| crystal | space group | theory | resistivity–mean free path product (ρλ) [×10⁻¹⁶ Ω m²] |
|---|---|---|---|
| Sc3Ir2Ga3 | P-62m | ML-r²SCAN | 14.2 |
| HfS | P4/nmm | ML-r2SCAN+rVV10 | 12.0 |
| AgSn2SbSe4 | C2/m | ML-r2SCAN+rVV10 | 193 |
| Sr6Co3Cu4Ni9As14Pd4 | Cm | ML-r²SCAN | 24.8 |
| Pt12ZrGa3 | P4/mmm | ML-r²SCAN | 16.5 |
| Pd7SbP2 | I4/mmm | ML-r²SCAN | 13.4 |
| ZrVGa | R-3m | ML-r²SCAN | 31.8 |
| Ca2Pd3ZnAl4 | P-4m2 | ML-r²SCAN | 11.7 |
| TaPdPt4 | C2/m | ML-r2SCAN+rVV10 | 12.4 |
| Ti4WIr3 | P4/mmm | ML-r²SCAN | 10.7 |
| YAgSi2 | Cmcm | ML-r²SCAN | 24.8 |
| SrMnZn4Au7 | P2_1/m | ML-r²SCAN | 18.5 |
| Al3Co2Ni3 | Immm | ML-r²SCAN | 12.7 |
| Hf3Zr3BiTe2 | P-62m | ML-r²SCAN | 25.1 |
| Ni7GeP2 | I4/mmm | ML-r²SCAN | 12.0 |
| RhPtZnAl | F-43m | ML-r²SCAN | 10.0 |
| USbP | P4/nmm | ML-r²SCAN | 35.9 |
| VPr2Ge | Cmcm | ML-r²SCAN | 41.5 |
| Ta2PdC | P-3m1 | ML-r²SCAN | 10.7 |
| TaTiCrGeW2 | P1 | ML-r²SCAN | 23.6 |
| Ca6La3Zn12Ni8Rh4 | P4/mmm | ML-r²SCAN | 24.1 |
| Sc2V2Ga | C2/c | ML-r²SCAN | 31.5 |
| TiGa2Sn3Pd6Pt | P2_1/m | ML-r²SCAN | 20.0 |
| Pd12GaCo3 | P4/mmm | ML-r²SCAN | 10.5 |
| CaYN2 | Fm-3m | ML-r²SCAN | 12.4 |
| CuZr5Ni6 | Immm | ML-r²SCAN | 17.0 |
| Ba9Ni3Ir8 | P4mm | ML-r²SCAN | 53.4 |
| SrLi9Ti15C12O18 | P-31m | ML-r²SCAN | 46.3 |
| CaAu2Al | Pnma | ML-r²SCAN | 22.0 |
| Ba16Zn3InCu12 | Cm | ML-r²SCAN | 45.0 |
| MnGaCa4S8 | F-43m | ML-r²SCAN | 83 |
| ThGa3 | R-3m | ML-r²SCAN | 20.5 |